Machine-learning estimates, not calculations

Q: What does ML-estimated HSE06 give for interstitially diffusing Pt carrying total charge +2 in BN (zinc-blende)?
A: The migration energy is 2.47 eV.

Task: estimate the surrogate HSE06 result for interstitial Y carrying total charge +3 in orthorhombic Si2N2O.
Answer: long-range migration barrier 1.24 eV

Q: What does ML-predicted HSE06 give for the +3 state of interstitial Lu in ZrO2 in P21/c (monoclinic)?
A: The hopping barrier for long-range diffusion is 2.17 eV.

Q: What does estimated r2SCAN give for the +1 state of As in interstitial configuration in TiO2 (rutile)?
A: The energy barrier for diffusion (excluding formation) is 0.82 eV.

Task: estimate the ML-HSE06 result for diffusing Ti interstitials in the +3 charge state in YOF (rhombohedral).
Answer: migration barrier 2.01 eV

Task: estimate the estimated HSE06 result for N migration by the interstitial mechanism in ZnS in F-43m (zinc-blende, charge 0).
Answer: activation energy for migration 1.52 eV

Q: What does ML-predicted r2SCAN give for As migration by the interstitial mechanism in In2O3 in Ia-3 (bixbyite, charge -1)?
A: The long-range migration barrier is 1.33 eV.

Q: What does ML-r2SCAN give for the +1 state of Mn on C moving with a neighbouring V_C in SiC in F-43m (3C)?
A: The long-range migration barrier is 5.93 eV.

Task: estimate the ML-estimated HSE06 result for N in interstitial configuration in the +3 charge state in monoclinic HfO2.
Answer: migration barrier 1.58 eV

Task: estimate the ML-r2SCAN result for vacancy-mediated bromine diffusion in Cu in Fm-3m (fcc, on Cu's site, paired with a vacancy of Cu).
Answer: hopping barrier for long-range diffusion 0.83 eV

Q: What does ML-r2SCAN give for interstitial In atoms in the +3 charge state in BeO in P63mc (wurtzite)?
A: The long-range migration barrier is 1.75 eV.

Q: What does ML-predicted r2SCAN give for Ag_int carrying total charge +2 in SiO2 (α-quartz)?
A: The kinetic barrier to long-range diffusion is 0.2 eV.